Machine-learning estimates, not calculations

orthorhombic Pd3S(110) grown on cubic BaSe(100)
functional: estimated r²SCAN+rVV10
remark: this method failed a lab check: work of separation
ideal work of separation: 1.3 J m-2

P-6m2 TaN(10-11) on Fm-3m Ag(111)
functional: estimated r²SCAN+rVV10
ideal work of separation: 2.9 J m-2

MoN(0001) (δ-MoN structure)/Re(0001) interface
functional: estimated r²SCAN+rVV10
remark: this method has passed no lab check, and failed one on pairs that react
ideal work of separation: 4.1 J m-2

orthorhombic YCuS2(100) grown on orthorhombic Bi2O2S(011)
functional: estimated r²SCAN+rVV10
ideal work of separation: 1 J m-2